Machine-learning estimates, not calculations

a LuS(100)/In(101) stack was studied in ML-estimated r2SCAN+rVV10, where its work of separation W$_{sep}$ equals 1.12 J m⁻².
Ir(001) on Si-ended Ti3SiC2(0001) (312 MAX structure) was studied in ML-estimated r2SCAN+rVV10 (remark: this method has passed no lab check, and failed one on pairs that react), where its work of separation W$_{sep}$ equals 6.05 J m⁻².
a ZrGe$_2$(010)/Cu$_2$ZnSnS$_4$(100) stack was studied in ML-estimated r2SCAN+rVV10 (remark: this method failed a lab check: work of separation), where its work of separation W$_{sep}$ equals 1.91 J m⁻².
a MnBi(10-10)/HfB$_{12}$(110) stack was studied in ML-estimated r2SCAN+rVV10, where its work of separation W$_{sep}$ equals 2.25 J m⁻².
a CuNbO$_3$(110)/SnTe(110) stack was studied in ML-estimated r2SCAN+rVV10, where its work of separation W$_{sep}$ equals 0.57 J m⁻².
a CoSi(110)/Ni$_2$Si(001) stack was studied in ML-estimated r2SCAN+rVV10, where its work of separation W$_{sep}$ equals 3.53 J m⁻².
Within ML-estimated r2SCAN+rVV10, a ScPt$_3$(110)/ZnAl$_2$O$_4$(100) stack (remark: this method failed a lab check: work of separation) is found to have a work of separation W$_{sep}$ of 2.56 J m⁻².
Within ML-estimated r2SCAN+rVV10, a ScAl$_3$(111)/YPt$_3$(111) stack is found to have a work of separation W$_{sep}$ of 3.91 J m⁻².
Within ML-estimated r2SCAN+rVV10, a NbSi$_2$(0001)/cubic GaN(111)A stack (remark: this method failed a lab check: work of separation) is found to have a work of separation W$_{sep}$ of 3.78 J m⁻².
Within ML-estimated r2SCAN+rVV10, Pm-3m NdHg(111) on P3121 GaPO4(10-12) (remark: this method failed a lab check: work of separation) is found to have a work of separation W$_{sep}$ of 2.26 J m⁻².
a Ni$_3$P(100)/ZrRh$_3$(100) stack was studied in ML-estimated r2SCAN+rVV10, where its work of separation W$_{sep}$ equals 4.01 J m⁻².
Within ML-estimated r2SCAN+rVV10, Pm-3m ScPd3(100) on Pm-3m TiRu(100) is found to have a work of separation W$_{sep}$ of 4.47 J m⁻².
Within ML-estimated r2SCAN+rVV10, the CeO$_2$(110)/Cr(110) interface (remark: this method failed a lab check: a work of adhesion's change between two substrates) is found to have a work of separation W$_{sep}$ of 2.74 J m⁻².
a MgPdF$_6$(01-12)/LuNbO$_4$(010) stack was studied in ML-estimated r2SCAN+rVV10, where its work of separation W$_{sep}$ equals 0.76 J m⁻².
Within ML-estimated r2SCAN+rVV10, a BaNb$_4$O$_6$(001)/NbRu(101) stack is found to have a work of separation W$_{sep}$ of 2.73 J m⁻².
a TaN(10-10) [P-6m2]/SrCuAs(10-12) stack was studied in ML-estimated r2SCAN+rVV10 (remark: this method failed a lab check: work of separation), where its work of separation W$_{sep}$ equals 1.21 J m⁻².